# ML estimates for materials that may not exist (not calculations)

[ML-r2SCAN+rVV10 shifted to the HSE06 gap] TlNaHg2Cl6 (thallium sodium mercury chloride) (space group R3, rhombohedral): refractive index at 589 nm (across c) = 2.0